At the ML-r2SCAN level, La2Pd4AuSb3 [P-4m2] shows a cohesive energy of the solid of 4.44 eV/atom. According to ML-r2SCAN+rVV10, Mg2In2S5 (magnesium indium sulfide) [Cm] has a cohesive energy of the solid of 3.83 eV/atom. According to ML-r2SCAN+rVV10, Hf2ZrSn4WO12 [P21] has a cohesive energy of the solid of 6.36 eV/atom. At the ML-r2SCAN+rVV10 level, RbAs4O6I [P6/mmm] shows a cohesive energy of the solid of 4.05 eV/atom. According to ML-r2SCAN, intermetallic Ta2NbCo9 [P4/mmm] has a cohesive energy of the solid of 5.46 eV/atom. At the ML-r2SCAN+rVV10 level, Rb2LiHgF5 (rubidium lithium mercury fluoride) [Cmc21] shows a cohesive energy of the solid of 3.53 eV/atom. According to ML-r2SCAN, intermetallic Sc6AuGa2 [P-3m1] has a cohesive energy of the solid of 4.23 eV/atom. According to ML-r2SCAN, SrIn2As2 (strontium indium arsenide) [Amm2] has a cohesive energy of the solid of 3.22 eV/atom. According to ML-r2SCAN, SrRh6GaAs3 (strontium rhodium gallium arsenide) [P-6m2] has a cohesive energy of the solid of 4.88 eV/atom. At the ML-r2SCAN level, CoNiS2 (cobalt nickel sulfide) [Pmn21] shows a cohesive energy of the solid of 4.25 eV/atom. At the ML-r2SCAN level, TaPd12Au3 [P4/mmm] shows a cohesive energy of the solid of 4.40 eV/atom. According to ML-r2SCAN+rVV10, Hg2Pd2O7 (mercury palladium oxide) [Fd-3m] has a cohesive energy of the solid of 3.28 eV/atom. At the ML-r2SCAN+rVV10 level, GeTe2 [Pnnm] shows a cohesive energy of the solid of 2.94 eV/atom. According to ML-r2SCAN, Y3Zr5Ge4 (yttrium zirconium germanide) [C2/m] has a cohesive energy of the solid of 5.44 eV/atom. According to ML-r2SCAN, ordered YNi2Sb0.5As1.5 [P-4m2] has a cohesive energy of the solid of 4.57 eV/atom. According to ML-r2SCAN, CaHf2N2 [C2/m] has a cohesive energy of the solid of 6.38 eV/atom. At the ML-r2SCAN+rVV10 level, In5SbIrPd2 [P21] shows a cohesive energy of the solid of 3.97 eV/atom. According to ML-r2SCAN, Sr2AgCoC2 (strontium silver cobalt carbide) [Pmmm] has a cohesive energy of the solid of 4.44 eV/atom. At the ML-r2SCAN+rVV10 level, SnSeS [P21/c] shows a cohesive energy of the solid of 3.48 eV/atom. According to ML-r2SCAN, Ca2Y4V18Zn3In21 [Cmmm] has a cohesive energy of the solid of 3.59 eV/atom. At the ML-r2SCAN level, Gd2CoMgAs2O2 [P-4m2] shows a cohesive energy of the solid of 5.34 eV/atom. According to ML-r2SCAN, Tm2Mo3Si4 [P21/c] has a cohesive energy of the solid of 5.67 eV/atom. At the ML-r2SCAN level, MoCoRuPt [Pmmm] shows a cohesive energy of the solid of 5.62 eV/atom. According to ML-r2SCAN, Ta2TlBi2PO12 [P21/m] has a cohesive energy of the solid of 5.54 eV/atom. According to ML-r2SCAN+rVV10, MgNiSO [C2/m] has a cohesive energy of the solid of 4.62 eV/atom. At the ML-r2SCAN level, Cs2CuTaSe4 (cesium copper tantalum selenide) [Fddd] shows a cohesive energy of the solid of 4.08 eV/atom. According to ML-r2SCAN, ScSiF5 [C2/c] has a cohesive energy of the solid of 5.38 eV/atom. At the ML-r2SCAN level, Sc4FeBi8 [Pmm2] shows a cohesive energy of the solid of 3.38 eV/atom. According to ML-r2SCAN, intermetallic LaZnCu2Al [I-4m2] has a cohesive energy of the solid of 3.66 eV/atom. According to ML-r2SCAN, intermetallic Nb7Mn [P-6m2] has a cohesive energy of the solid of 5.94 eV/atom. At the ML-r2SCAN level, RaCoAm2S5 [I4/mcm] shows a cohesive energy of the solid of 4.65 eV/atom. According to ML-r2SCAN+rVV10, Cs3ScP2 (cesium scandium phosphide) [Ibam] has a cohesive energy of the solid of 3.11 eV/atom.